Estimates from a network trained on simulations for real and hypothetical materials (not first-principles results):

formula, space group, method, remark, result
monoclinic Al7 As9 Na9 Sb1, Pc, ML-DFT (r2SCAN), -, "κ_L (avg., isotopically pure, 300 K, r2SCAN-BTE) 1.3 W m-1 K-1"
hexagonal C (0001) on a rhombohedral YOF (0001) substrate, -, ML-r²SCAN+rVV10 with HSE06 band edges, this method failed a lab check, electron injection barrier 3.7 eV